Values estimated by a neural network for materials that may not exist (not calculations)

crystal & symmetry & theory & remark & result \\
\hline
kotoite-type magnesium orthoborate & - & ML-r²SCAN+U and HSE06 & - & static permittivity 7 \\
amorphous Si57Ir43 at 2.475 g/cm³ & - & ML-r²SCAN+rVV10 & a learned potential made the glass & formation energy -0.4 eV/atom \\
AgBiP$_2$S$_6$ & P$\bar{1}$ & ML-r2SCAN & - & bulk modulus 30 GPa \\
glassy La$_2$O$_3$–Nb$_2$O$_5$ (65 mol% La$_2$O$_3$, 35 mol% Nb$_2$O$_5$) & - & ML-r²SCAN with HSE06's shift & a learned potential made the glass; this method failed a lab check & predicted Tauc gap 4.7 eV \\
RhAs/Si (110) interface, with interfacial Se & - & ML-r²SCAN with HSE06 band edges & this method failed a lab check & electron barrier 0.4 eV \\
Ag2ZrTe3 & Cc & ML-HSE06 & - & predicted band gap 1.0 eV \\
CdAu$_4$O$_5$ & I4/m & ML-r2SCAN & - & bulk modulus 124 GPa \\
LaSn$_3$ (110) [Pm$\bar{3}$m]/Mg$_3$Nb$_6$O$_{11}$ (11$\bar{2}$0) [P$\bar{3}$m1] & - & ML-r²SCAN+rVV10 with HSE06 band edges & this method failed a lab check & electron barrier 0.5 eV \\
La3Th4GaC3N & P-3m1 & ML-r²SCAN+rVV10, quasi-harmonic to first order & - & mean linear thermal expansion at 300 K by r2SCAN 8 10⁻⁶/K \\
MgAl$_2$Br$_8$ & Pm & ML-r²SCAN and r²SCAN+rVV10 & - & electronic permittivity 3.0 \\
RbIn$_3$O$_5$ & P2/m & ML-r²SCAN+rVV10 & - & shear modulus 40 GPa \\
interface of NaTaO$_3$ with Sr$_{0.5}$Ba$_{0.5}$HfO$_3$, strained to PbSnO$_3$ (001) & - & an ML model of a dielectric-dependent hybrid + spin-orbit coupling & this method failed a lab check & electron barrier from the first layer into the second 1.7 eV \\